Machine-learning estimates, not calculations

compound, method, remark, work of separation (WoS) [J/m^2]
P42/nmc HfO2(001) on Pnma GeS(100), ML-predicted r²SCAN+rVV10, -, 0.37
P4/nmm Ba2OTe(001) covered by Pm-3m ScPd3(100), ML-predicted r²SCAN+rVV10, this method failed a lab check: work of separation, 1.08
Pmmn RuB2(001) covered by Fm-3m ThGe(100), ML-predicted r²SCAN+rVV10, -, 2.91
R-3m Sr3P2O8(0001) covered by Pm-3m TaIr3(111), ML-predicted r²SCAN+rVV10, this method failed a lab check: work of separation, 0.98
Pm-3m Ti3AlN(110) covered by Pm-3m Ni3Si(110), ML-predicted r²SCAN+rVV10, -, 5.58
I-4 ZnIn2Se4(001) covered by Fm-3m YSe(100), ML-predicted r²SCAN+rVV10, this method failed a lab check: work of separation, 1.52
Fd-3m Ge(100) covered by Fd-3m LaPt2(100), ML-predicted r²SCAN+rVV10, this method failed a lab check: work of separation, 2.6
P4/mmm FePd(101) covered by P2_13 CoSi(111), ML-predicted r²SCAN+rVV10, -, 3.42
Pm-3m CsAu(110) covered by F-43m AlSb(100), ML-predicted r²SCAN+rVV10, -, 0.84
R-3m GaGeTe(0001) covered by P-42_1c Pd4S(110), ML-predicted r²SCAN+rVV10, this method failed a lab check: work of separation, 1.31
F-43m CdS(110) covered by Pnma P2O5(100), ML-predicted r²SCAN+rVV10, -, 0.19
I4mm BaSrTi2O6(100) [perovskite (110)] covered by Fm-3m Mg2Ge(110), ML-predicted r²SCAN+rVV10, -, 1.56